formula	theory	remark	formation energy per atom [eV atom⁻¹]
a-La₀.₄₄Hf₀.₂₈Si₀.₂₃Al₀.₀₅O₀.₇₀₂N₀.₇₀₂	ML-r2SCAN+rVV10	a learned potential made the glass	-2.53